Estimates from a network trained on simulations for materials that may not exist

We ran ML-r²SCAN on a neutral Ga monovacancy in Ga3Al4Y4Ce in C2/m (Ga-rich limit) and found that its formation energy without structural relaxation is 2.38 eV. We ran ML-r²SCAN on a neutral Pt monovacancy in Pt2Y in Imma (Pt-rich limit) and found that its formation energy without structural relaxation is 2.28 eV. When a neutral W monovacancy in Ru3W in P-6m2 (W-rich limit) is calculated with ML-r²SCAN, the formation energy without structural relaxation is 2.32 eV. When a neutral O vacancy in ErInO3 in P63cm (O-rich) is calculated with ML-r²SCAN, the formation energy without structural relaxation is 4.70 eV. We ran ML-r²SCAN on a neutral vanadium monovacancy in Ba3V2O8 (barium orthovanadate) in Cmce (V-rich limit) and found that its formation energy without structural relaxation is 17.3 eV. We ran ML-r²SCAN on a neutral Mn monovacancy in Ga4Mn3 in Immm (Mn-rich limit) and found that its formation energy without structural relaxation is 0.95 eV. We ran ML-r²SCAN on a neutral Ac vacancy in Ac3SiBSe6S in Cmc21 (Ac-rich) and found that its formation energy without structural relaxation is 7.5 eV. When a neutral Ni vacancy in NiSeO3 in Pnma (Ni-rich) is calculated with ML-r²SCAN, the formation energy without structural relaxation is 4.91 eV. When a neutral Sb vacancy in RhSbS in P213 (Sb-rich) is calculated with ML-r²SCAN, the formation energy without structural relaxation is 4.23 eV. We ran ML-r²SCAN on a neutral Si monovacancy in Ir3DySi7 in R-3c (Si-rich limit) and found that its formation energy without structural relaxation is 2.28 eV. We ran ML-r²SCAN on a neutral Sc vacancy in LiSc2Ir in Fm-3m (Sc-rich) and found that its formation energy without structural relaxation is 2.51 eV. We ran ML-r²SCAN on a neutral Sc vacancy in Sc3CoN in Pm-3m (Sc-rich) and found that its formation energy without structural relaxation is 3.23 eV. We ran ML-r²SCAN on a neutral Nb monovacancy in VNb3 in Fm-3m (Nb-rich limit) and found that its formation energy without structural relaxation is 3.08 eV. We ran ML-r²SCAN on a neutral O monovacancy in Al2NiTi3O in Fd-3m (O-rich limit) and found that its formation energy without structural relaxation is 6.4 eV. We ran ML-r²SCAN on a neutral Ga monovacancy in PdLa2Ga in Cmcm (Ga-rich limit) and found that its formation energy without structural relaxation is 2.04 eV. We ran ML-r²SCAN on a neutral Ge monovacancy in Hf3Ge in P42/n (Ge-rich limit) and found that its formation energy without structural relaxation is 4.17 eV. We ran ML-r²SCAN on a neutral Ir monovacancy in Ta3Ir4CoY2 in P-4m2 (Ir-rich limit) and found that its formation energy without structural relaxation is 3.33 eV. We ran ML-r²SCAN on a neutral La monovacancy in Al9Ir3La2 in Cmcm (La-rich limit) and found that its formation energy without structural relaxation is 3.96 eV. We ran ML-r²SCAN on a neutral Fe monovacancy in CoFe6Mn in R-3m (Fe-rich limit) and found that its formation energy without structural relaxation is 1.98 eV. When a neutral Zn monovacancy in AlZn3 in Pmmn (Zn-rich limit) is calculated with ML-r²SCAN, the formation energy without structural relaxation is 0.461 eV. When a neutral Te monovacancy in ordered MgTe0.25S0.75 in R3m (Te-rich limit) is calculated with ML-r²SCAN+rVV10, the formation energy without structural relaxation is 3.23 eV. We ran ML-r²SCAN on a neutral La monovacancy in InNiLaN in P4/nmm (La-rich limit) and found that its formation energy without structural relaxation is 6.1 eV. When a neutral Ta monovacancy in Al16Ta in Cmcm (Ta-rich limit) is calculated with ML-r²SCAN, the formation energy without structural relaxation is 2.24 eV. We ran ML-r²SCAN+rVV10 on a neutral Na vacancy in Na3SbTe3 in P213 (Na-rich) and found that its formation energy without structural relaxation is 2.64 eV.